a-Bi0.7Al0.3O1.09N0.27/InP insulator-semiconductor interface | ML-r²SCAN with hybrid band edges, after melting in r²SCAN (remark: this method failed a lab check) | electron barrier 0.91 eV